Crystal	Symmetry	System	Theory	Remark	Result
Fe1 Ir2 Mg1 Sn2 Ti2	P-4m2	-	ML-r2SCAN meta-GGA	-	shear modulus of elasticity 60 GPa
O2 Se4 W3	P-6m2	O_Se, at the chemical potential limit most favorable to the defect	ML-r2SCAN+rVV10 with HSE06 band edges	further charges may be stable	formation energy (EF = Eg/2) 0.43 eV